{"formula": "MoNi3/ZnS(001) Schottky contact", "xc": "ML-r2SCAN", "interfacial energy [J/m^2]": 1.38}